# ML estimates for materials that may not exist

[ML-r2SCAN+U] CdZrMoO6 in P42nm: estimated band gap Eg = 2.12 eV
[ML-DFT (PBEsol)] Hf₄MnC₅ in No. 87: compression modulus = 248 GPa
[ML-r2SCAN+rVV10] amorphous 83HfO₂-13ZrO₂-4SiO₂ (mol%) (remark: a learned potential made the glass): per-atom formation energy = -3.70 eV atom⁻¹
[ML-DFT (r2SCAN)] film of largely disordered Be₃Ni on a-Al₂O₃, with 2 O/nm² at the interface (remark: a learned potential made the glass): unrelaxed Wad = 3.13 J m⁻²
[ML-DFT (LDA)] Cr₂In₃Co₂₁N₇ in No. 12: compression modulus = 255 GPa
[ML-r2SCAN+rVV10 with HSE06 band edges] Pt (111) bonded to fluorite-type PbF₂ (110): Schottky barrier Φn = 3.34 eV
[ML-r2SCAN+U] MgMnP₂O₇ in No. 2 (remark: without LO-TO splitting): highest phonon wavenumber at q = 0 (without LO–TO splitting) = 1195 cm-1
[ML-DFT (r2SCAN)] Ag alloyed with Zn (T = 500 K): ΔG_seg (bulk → GB) = -0.14 eV
[ML-DFT (r2SCAN)] BaNi₂Al₉ in No. 191, neutral Ba vacancy defect, Ba-rich: energy of formation = 2.31 eV
[ML-r2SCAN+U] Ca2FeRhO6 in P21/m (remark: without LO-TO splitting): highest phonon wavenumber at q = 0 (without LO–TO splitting) = 697 cm-1
[ML-DFT (r2SCAN)] Pd in No. 225, dilute Hf dopant: solution energy relative to the elemental solute = -3.78 eV
[ML-DFT (r2SCAN)] La₄Au₃Ni in No. 25: unscreened plasma frequency = 3.85 eV
[ML-r2SCAN+rVV10] TlBaSbS₄ in No. 11: E_form = -0.99 eV atom⁻¹
[ML-DFT (r2SCAN)] HfNbV (101) in No. 74: surface formation energy = 2.15 J m⁻²
[ML-r2SCAN+rVV10] C6H10S2 in P21/c, (101) surface: surface formation energy = 0.13 J m⁻²
[ML-r2SCAN with HSE06 band edges] SrLaCeO₄ in No. 29, Ce-on-La antisite defect (remark: further charges may be stable): (+1/0) thermodynamic transition level above the valence band edge = 1.26 eV
[ML-r2SCAN+rVV10] amorphous Hf84Mo16 oxide (remark: a learned potential made the glass): mass density (ρ) = 8.60 g/cc
[ML-DFT (r2SCAN)] ZnAs₂ in No. 98: ε∞ = 14.2
[ML-r2SCAN and r2SCAN+rVV10] Na₂Se in No. 225: ε∞ = 3.52
[ML-HSE06 with spin-orbit coupling where it matters, over all directions] Mg₄Ge₃CO₁₂ in No. 36: electron effective mass m* = 0.44 mₑ
[ML-r2SCAN+U] FrCsLa₂C₄O₁₂ in No. 82: mh = 6.5 mₑ
[ML-DFT (r2SCAN)] amorphous P₇Si₄Se₈₉ (remark: a learned potential made the glass): zero-frequency dielectric constant = 8.3
[ML-DFT (r2SCAN)] ZrMn4Al8 in I4/mmm, (110) surface: surface formation energy = 1.83 J m⁻²
[ML-DFT (r2SCAN)] MoRh2Pt in Amm2: E_form = -0.26 eV atom⁻¹